Neural-network predictions for known or invented materials (not calculations):

MnO4 (Cc), Mn and O on each other's sites, charge: 0 / ML-r²SCAN / ΔE for site exchange of a nearby atom pair: 3.74 eV